{"formula": "LaGaxSc1−xO3 (x = 0.75)/BaxPb1−xSnO3 (x = 0.5) heterojunction on a (001) PrScO3 substrate", "xc": "an ML model of a dielectric-dependent hybrid with spin–orbit coupling", "remark": "this method failed a lab check", "CBO (Ba0.5Pb0.5SnO3 relative to LaGa0.75Sc0.25O3) [eV]": -3.09}
{"formula": "CaZrO3/KTaO3 heterojunction on a (001) SrTiO3 substrate", "xc": "an ML model of a dielectric-dependent hybrid with spin–orbit coupling", "remark": "this method failed a lab check", "CBO (KTaO3 relative to CaZrO3) [eV]": -2.28}